β-In0.5Ga1.5O3/β-Al1.5In0.25Ga0.25O3 on β-Al0.75In0.25GaO3(001) / an ML model of a dielectric-dependent hybrid + spin-orbit coupling (remark: this method failed a lab check) / barrier height for holes going from the first layer to the second layer 0.44 eV
β-Al0.25In0.25Ga1.5O3/β-Al1.5In0.5O3, pseudomorphic on β-Ga2O3(010) / an ML model of a dielectric-dependent hybrid + spin-orbit coupling (remark: this method failed a lab check) / barrier height for holes going from the first layer to the second layer 0.24 eV
LaGa0.75Sc0.25O3/LaGa0.5In0.5O3 on BaTiO3(001) / an ML model of a dielectric-dependent hybrid + spin-orbit coupling (remark: this method failed a lab check) / barrier height for holes going from the first layer to the second layer 0.04 eV
LaScO3/BaSnO3, pseudomorphic on BiGa0.75In0.25O3(001) / an ML model of a dielectric-dependent hybrid + spin-orbit coupling (remark: this method failed a lab check) / barrier height for holes going from the first layer to the second layer 0.75 eV
PbSnO3/KTa0.75Nb0.25O3, pseudomorphic on AgSbO3(001) / an ML model of a dielectric-dependent hybrid + spin-orbit coupling (remark: this method failed a lab check) / barrier height for holes going from the first layer to the second layer 0.71 eV
LaGa0.75Sc0.25O3/LaAl0.25Sc0.75O3, pseudomorphic on BiScO3(001) / an ML model of a dielectric-dependent hybrid + spin-orbit coupling (remark: this method failed a lab check) / barrier height for holes going from the first layer to the second layer 0.00 eV
KTa0.25Nb0.75O3/NaTaO3, pseudomorphic on LaAl0.75Lu0.25O3(001) / an ML model of a dielectric-dependent hybrid + spin-orbit coupling (remark: this method failed a lab check) / barrier height for holes going from the first layer to the second layer 0.33 eV
β-Al1.5In0.5O3/β-AlGaO3, pseudomorphic on β-InLuO3(010) / an ML model of a dielectric-dependent hybrid + spin-orbit coupling (remark: this method failed a lab check) / barrier height for holes going from the first layer to the second layer -0.26 eV
β-Al1.5Ga0.5O3/β-AlIn0.25Ga0.75O3 on β-AlGaO3(001) / an ML model of a dielectric-dependent hybrid + spin-orbit coupling (remark: this method failed a lab check) / barrier height for holes going from the first layer to the second layer -0.22 eV
LaSc0.75In0.25O3/Sr0.5Ca0.5ZrO3 on KNbO3(001) / an ML model of a dielectric-dependent hybrid + spin-orbit coupling (remark: this method failed a lab check) / barrier height for holes going from the first layer to the second layer 0.57 eV
β-AlGaO3/β-Al0.25In0.5Ga1.25O3, pseudomorphic on β-Al1.25Ga0.75O3(010) / an ML model of a dielectric-dependent hybrid + spin-orbit coupling (remark: this method failed a lab check) / barrier height for holes going from the first layer to the second layer -0.25 eV
β-Al0.75In0.25GaO3/β-Al1.5In0.25Ga0.25O3, pseudomorphic on β-Al0.75In0.5Ga0.75O3(−201) / an ML model of a dielectric-dependent hybrid + spin-orbit coupling (remark: this method failed a lab check) / barrier height for holes going from the first layer to the second layer 0.26 eV
SrSn0.25Ti0.75O3/Ba0.5Sr0.5TiO3, pseudomorphic on BaTi0.5Ge0.5O3(001) / an ML model of a dielectric-dependent hybrid + spin-orbit coupling (remark: this method failed a lab check) / barrier height for holes going from the first layer to the second layer -0.31 eV
KNbO3/PbSnO3, pseudomorphic on KTa0.5Nb0.5O3(001) / an ML model of a dielectric-dependent hybrid + spin-orbit coupling (remark: this method failed a lab check) / barrier height for holes going from the first layer to the second layer -0.40 eV
SrHfO3/KTa0.25Sb0.75O3, pseudomorphic on CaZr0.5Ge0.5O3(001) / an ML model of a dielectric-dependent hybrid + spin-orbit coupling (remark: this method failed a lab check) / barrier height for holes going from the first layer to the second layer 0.47 eV
AgNbO3/K0.5Ag0.5NbO3, pseudomorphic on LaGaO3(001) / an ML model of a dielectric-dependent hybrid + spin-orbit coupling (remark: this method failed a lab check) / barrier height for holes going from the first layer to the second layer 0.37 eV